ML-r²SCAN+rVV10 gives amorphous germanium gallium indium oxide (Ge0.56Ga0.33In0.11O1.78) (remark: a learned potential made the glass) a Young modulus of 77 GPa.
ML-r²SCAN+rVV10 with HSE06 band edges predicts that a P4_2/mnm MgSb2O6(001)/Pmc2_1 ScAlN2(010) [wurtzite (10-10)] junction, lattice match 3 has a valence band offset Ev(MgSb2O6) − Ev(ScAlN2) of -1.39 eV.
ML-r²SCAN+U+rVV10 predicts that Ga2WCl5F (I4mm) has an electron band mass of 1.76 mₑ.
ML-r2SCAN meta-GGA gives VOs7 (P-6m2) a modulus of rigidity (G) of 240 GPa.
ML-r²SCAN+U predicts that RbCuO2 (Pnma) has a modulus of rigidity (G) of 14.1 GPa.
ML-r2SCAN meta-GGA predicts that RbBa7Sc4Ta4O24 (P-43m) has an estimated bandgap energy of 0.00 eV.
ML-HSE06 hybrid DFT gives Cr(Br2H5)2(SO4)2 (P-4m2) an estimated bandgap energy of 2.52 eV.
ML-r²SCAN with HSE06 band edges predicts that an Al antisite on the Ni site in ordered NiAlTe0.5Se1.5 (C2) (at the chemical potential limit most favorable to the defect) (remark: further charges may be stable) has a formation energy (EF = Eg/2) of 0.99 eV.
ML-r²SCAN+rVV10 predicts that the Si_Cs–Cs_Si double antisite in Cs2SiCl4 (Pnma) (charge: 0) has an E_f (close antisite pair) of 3.36 eV.
ML-r²SCAN+rVV10 predicts that Ti2Nb2SO11 (P6_3/mmc) has a formation enthalpy of -2.64 eV atom⁻¹.
ML-r²SCAN+rVV10 predicts that Zn16Mg7NbTe16 (P1) has a K0 of 47.2 GPa.
ML-r2SCAN meta-GGA predicts that TiMoP2 (Imm2) has a modulus of rigidity (G) of 122 GPa.
ML-r²SCAN+rVV10 with HSE06 band edges gives Pnma Ir2Si(010) on Cmc21 Y3GaO6(110) (remark: this method failed a lab check) an n-SBH of 2.20 eV.
ML-r2SCAN meta-GGA gives the (10-12) surface of Mg2Zn (P6_3/mmc) a surface energy per unit area of 0.78 J/m².
ML-r2SCAN meta-GGA predicts that amorphous Ni-B-Ta (19 at.% B and 19 at.% Ta, balance Ni) (remark: a learned potential made the glass) has an energy of formation of -0.20 eV atom⁻¹.
ML-HSE06 hybrid DFT predicts that RbNa2LaAs2 (P2_1/m) has an ε∞ of 6.76.
ML-r²SCAN+U gives BiCo3O8 (P2_1) a modulus of rigidity (G) of 69 GPa.
ML-r²SCAN+rVV10 with HSE06 band edges gives a P6_3/mmc LaSeF(10-14)/F-43m BN(100) junction a valence band offset Ev(LaSeF) − Ev(BN) of 0.09 eV.
ML-r2SCAN meta-GGA gives the (0 1 1) surface of HfSi2N4 (Pnma) a surface energy per unit area of 1.98 J/m².
ML-r²SCAN+rVV10 predicts that amorphous SiB2.3C6.7 (2.040 g/cm3) (remark: a learned potential made the glass) has a Young modulus of 189 GPa.
ML-r2SCAN meta-GGA predicts that Mn2NbAl (P4/mmm) has a modulus of rigidity (G) of 72 GPa.
ML-HSEsol gives Ga4GeS4 (Pa-3) an εs of 10.1.
ML-r2SCAN meta-GGA gives GdV (P4/nmm) a K0 of 49.5 GPa.
ML-r²SCAN+rVV10 with HSE06 band edges gives a film of Pt(001) on LaGaO3(010) (orthorhombic perovskite structure) an n-SBH of 3.30 eV.
ML-r2SCAN meta-GGA gives Rb3ScV2O8 (P-3m1) an εs of 13.1.
ML-r²SCAN+rVV10 with HSE06 band edges predicts that an I-42d CuGaSe2(110)/P4/nmm Bi2OS2(001) junction, lattice match 2 has a valence band offset Ev(CuGaSe2) − Ev(Bi2OS2) of 0.58 eV.
ML-r²SCAN+rVV10 gives K2HgSiTe4 (C2/m) a modulus of rigidity (G) of 8.3 GPa.
ML-r²SCAN with HSE06's shift gives amorphous Ge10Si5S50Te35 (remark: a learned potential made the glass; this method failed a lab check) an estimated optical band gap (Tauc) of 0.96 eV.
ML-HSE06 hybrid DFT gives LuY15O24 (C2) an ε∞ of 3.55.
ML-r2SCAN meta-GGA gives the amorphous HfO2–largely disordered ZnRe interface (remark: a learned potential made the glass) an unrelaxed interfacial separation energy per unit area of 1.82 J/m².
ML-HSE06 hybrid DFT predicts that Y3ErZr4O14 (P2_12_12_1) has an ε∞ of 4.11.
ML-HSE06 + SOC predicts that the interface of MgS with Al0.375Ga0.625As0.8125P0.1875 (substrate: GaAs(001)) (remark: this method failed a lab check) has a valence band offset Ev(MgS) − Ev(Al0.375Ga0.625As0.8125P0.1875) of -2.30 eV.